Estimates for ideal, clean interfaces

PdGe(111) on top of NbPd3(101); ML-predicted r²SCAN+rVV10; separation work 3.59 J/m^2
P6/mmm ScB2(10-11) on Pm-3m NbRh3(110); ML-predicted r²SCAN+rVV10; separation work 4.15 J/m^2
LaOS(111) on top of PbBr2(001); ML-predicted r²SCAN+rVV10; separation work 0.5 J/m^2
PrPt2(110) on top of ZrB2(10-11); ML-predicted r²SCAN+rVV10; separation work 3.39 J/m^2
rhombohedral Al2O3(0001) on top of CuAlS2(101); ML-predicted r²SCAN+rVV10; separation work 0.64 J/m^2
Pd(111) on top of β-W(110); ML-predicted r²SCAN+rVV10; separation work 5.28 J/m^2
AlP(100) on top of ZnGa2Se4(100); ML-predicted r²SCAN+rVV10; separation work 1.04 J/m^2
PtCoO2(0001) on top of BaSiF6(11-20); ML-predicted r²SCAN+rVV10 (remark: this method failed a lab check: work of separation); separation work 0.91 J/m^2
SnO2(110) on top of RuSi(100); ML-predicted r²SCAN+rVV10; separation work 1.91 J/m^2
Ba3SnO(100) on top of Mo3Ge(100); ML-predicted r²SCAN+rVV10; separation work 2.04 J/m^2
PdCoO2(0001) on top of Sr4P2O(101); ML-predicted r²SCAN+rVV10 (remark: this method failed a lab check: work of separation); separation work 2.61 J/m^2
Cu3Al(100) on top of Zr(10-10); ML-predicted r²SCAN+rVV10; separation work 3.43 J/m^2
Pm-3m ZrIr3(111) on R-3m PdCoO2(0001); ML-predicted r²SCAN+rVV10; separation work 5.43 J/m^2
Pm-3m FeRh(100) on R-3m KHoS2(10-14); ML-predicted r²SCAN+rVV10 (remark: this method failed a lab check: work of separation); separation work 1.77 J/m^2
P63/mmc Pt2B(0001) on Pnma NiGe(011); ML-predicted r²SCAN+rVV10; separation work 2.81 J/m^2
Ga(001) on top of Ba3SnO(111); ML-predicted r²SCAN+rVV10; separation work 1.72 J/m^2
F-43m AlP(111)A on I41/amd BaCu2O2(001); ML-predicted r²SCAN+rVV10; separation work 1.73 J/m^2
P6/mmm LaCu2(0001) on P63mc ZnS(10-10); ML-predicted r²SCAN+rVV10 (remark: this method failed a lab check: work of separation); separation work 1.43 J/m^2
ZnF2(100) covered by Pd(001); ML-predicted r²SCAN+rVV10 (remark: this method has passed no lab check, and failed one on pairs that react); ideal work of separation (W_sep) 0.61 J/m^2
Fm-3m ThSe(100) on P4/nmm CaHBr(001); ML-predicted r²SCAN+rVV10 (remark: this method failed a lab check: work of separation); separation work 0.3 J/m^2
PdCu3(100) on top of BaBr2(100); ML-predicted r²SCAN+rVV10 (remark: this method failed a lab check: work of separation); separation work 0.61 J/m^2
SrPd2(100) on top of MgAl2O4(100); ML-predicted r²SCAN+rVV10 (remark: this method failed a lab check: work of separation); separation work 2.12 J/m^2
HfGe2(010) on top of TiSi(001); ML-predicted r²SCAN+rVV10; separation work 2.75 J/m^2
Lu(10-10) on top of PtSi(101); ML-predicted r²SCAN+rVV10; separation work 3.86 J/m^2